Machine-learning estimates, not calculations

[estimated DFT-HSE06] orthorhombic HfO2 (space group No. 29), defect pair of a phosphorus dopant on a hafnium site and a tungsten dopant on a hafnium site (remark: shallow levels aren't counted): (-2/-3) CTL above the VBM = 5.06 eV
[ML-DFT-HSE06] wurtzite GaN (space group P63mc), interstitial Be next to interstitial Be (remark: shallow levels aren't counted): (+2/+1) CTL above the VBM = 3.04 eV
[ML-predicted DFT-HSE06] 4H-SiC, defect pair of a boron dopant on a silicon site and a lanthanum dopant on a carbon site (remark: shallow levels aren't counted): (0/-1) CTL above the VBM = 2.08 eV
[estimated DFT-HSE06] cubic In2O3, defect pair of a beryllium dopant on an indium site and a titanium dopant on an indium site: binding energy for Be_In^+1 + Ti_In^+1 ⇌ (Be_In-Ti_In)^+2 (positive means attraction) = -0.02 eV
[ML-estimated DFT-r2SCAN] wurtzite AlN (space group No. 186), interstitial ruthenium diffusion, neutral: migration barrier = 1.55 eV